C3H5N5 (P21/c) was studied in ML-HSE06 hybrid DFT, where its predicted energy band gap equals 4.74 eV.

A Li_Zn center in ordered ZnGeAs1.5P0.5 (C2) (in the growth that favours it most) was studied in ML-r2SCAN with HSE06 band edges (remark: further charges may be stable), where its defect formation energy E^f for a mid-gap Fermi level equals 0.23 eV.

the (001) Cs2AgNbSe4 surface (P-1) was studied in ML-r2SCAN+rVV10, where its surface formation energy equals 0.19 J/m².

A V_Si center in SrSi7N10 (Pc) was studied in ML-r2SCAN+rVV10 with HSE06 band edges (remark: further charges may be stable), where its E(-/0) - E_VBM equals 1.95 eV.

Within ML-r2SCAN+rVV10, a-Sn-Se-B-Te (31 at.% Se, 23 at.% B and 11 at.% Te, balance Sn) (remark: a learned potential made the glass) is found to have a Young's modulus E of 31.3 GPa.

Within ML-r2SCAN+rVV10, hexagonal MoS2 (0001) on cubic Ca3BiN (110) (remark: this method failed a lab check) is found to have a work per unit area to separate the interface into two free surfaces of 0.64 J/m².

Hg4SiSe6 (C222) was studied in ML-r2SCAN meta-GGA, where its predicted energy band gap equals 0.42 eV.

a-Zr-N (44 at.% N, balance Zr, ρ = 2.449 g/cm³) was studied in ML-r2SCAN meta-GGA (remark: a learned potential made the glass), where its static k value equals 18.0.

Within ML-r2SCAN meta-GGA, NiRu3B2 (C2/m) is found to have a B0 of 293 GPa.

Within ML-r2SCAN+rVV10, Sr4Be6AlSi (P-6m2) is found to have a formation energy from the elements of 0.01 eV per atom.

Within ML-r2SCAN+rVV10, the (110) surface of IrAsTe (P213) is found to have a VBM depth below vacuum of 5.03 eV.

bilayer BaCNSeBr(H2O) was studied in ML-r2SCAN+rVV10 (remark: this method failed a lab check), where its energy per unit area required to separate the layers equals 0.472 J/m².

Within ML-r2SCAN meta-GGA, a neutral N vacancy in Sc3LaN2 (P63/mmc) (N-rich) is found to have a ΔEf of 4.59 eV.

Within ML-r2SCAN with HSE06 band edges, a Mg_i center in ordered Mg0.75Hg0.25Se (Pmn21) (in the growth that favours it most) (remark: further charges may be stable) is found to have a defect formation energy E^f for a mid-gap Fermi level of 1.39 eV.

Within ML-r2SCAN+rVV10, amorphous Sc54Al46 oxide (remark: a learned potential made the glass) is found to have a Young's modulus E of 141 GPa.

Within ML-HSE06 with spin–orbit coupling, the CdS/InAs1−xPx (x = 0.375) heterojunction, (001) orientation, at the in-plane lattice constant of In0.625Al0.375As (remark: this method failed a lab check) is found to have a valence-band offset (CdS minus InAs0.625P0.375) of -1.23 eV.

Bi5Sb5Te3Br5Cl2 (P1) was studied in ML-HSE06 hybrid DFT, where its predicted energy band gap equals 0.63 eV.

Within ML-r2SCAN with HSE06 band edges, a S_Al center in MgAl4S7 (Pmn21) (remark: further charges may be stable) is found to have an E(-/0) - E_VBM of 1.67 eV.

Within ML-r2SCAN meta-GGA, amorphous Si36Se64 (remark: a learned potential made the glass) is found to have a static k value of 5.97.

As2ZnSnO6 (R3) was studied in ML-r2SCANh, where its static dielectric constant equals 9.1.

Within ML-r2SCAN meta-GGA, Mo4RhB4 (P-4m2) is found to have a formation energy from the elements of -0.44 eV per atom.

Within ML-r2SCAN meta-GGA, the (31-1) Al4SnO8 surface (C2/m) (from the bulk band edges) is found to have a VBM depth below vacuum of 7.96 eV.

Within ML-r2SCAN+rVV10, the (100) surface of CdC2N4H8S2I2 (Pnma) is found to have a VBM depth below vacuum of 6.16 eV.

Within ML-r2SCAN+rVV10, the Mg (0001)/YVO4 (100) interface (remark: this method failed a lab check) is found to have a reversible work per unit area to separate the interface into two free surfaces of 0.86 J/m².